Output of a DFT surrogate.

[ML-DFT-r2SCAN] GeScV (space group I4/mmm): vibrational free energy (200 K) = 19 meV/atom
[ML-DFT-r2SCAN] La6MnGe2S14 (space group P3): vibrational free energy (200 K) = 14 meV/atom
[ML-DFT-r2SCAN] Bi4CoPdRu3Zn3 (space group P21/c): vibrational free energy (200 K) = -7 meV/atom
[ML-DFT-r2SCAN] Ba6Ga2O12Te (space group Fmmm): vibrational free energy (200 K) = 33 meV/atom
[ML-r²SCAN+rVV10] La3N4 (space group I-43d): vibrational free energy (200 K) = 30 meV/atom
[ML-r²SCAN+rVV10] In2SSi (space group I-42d): vibrational free energy (200 K) = 8 meV/atom
[ML-DFT-r2SCAN] Al3Be9Ti4 (space group P-31m): vibrational free energy (200 K) = 68 meV/atom
[ML-r²SCAN+rVV10] Ca2TaMnTe3S3 (space group P21/m): vibrational free energy (200 K) = 1 meV/atom
[ML-r²SCAN+rVV10] barium monoxide (space group Pca21): vibrational free energy (200 K) = 7 meV/atom
[ML-r²SCAN+rVV10] ordered KI0.25Cl0.75 (space group Cmmm): vibrational free energy (200 K) = -15 meV/atom
[ML-DFT-r2SCAN] ZrCu5 (space group F-43m): vibrational free energy (200 K) = 8 meV/atom
[ML-r²SCAN+rVV10] FeSn3Ta (space group P21/m): vibrational free energy (200 K) = -6 meV/atom
[ML-r²SCAN+rVV10] In2SbSe5 (space group Pmc21): vibrational free energy (200 K) = -12 meV/atom
[ML-r²SCAN+rVV10] V6PdBr10 (space group P-1): vibrational free energy (200 K) = 0 meV/atom
[ML-DFT-r2SCAN] Mg5Sc10Ag3 (space group C2/m): vibrational free energy (200 K) = 7 meV/atom
[ML-DFT-r2SCAN] F6LuRh (space group R-3): vibrational free energy (200 K) = 37 meV/atom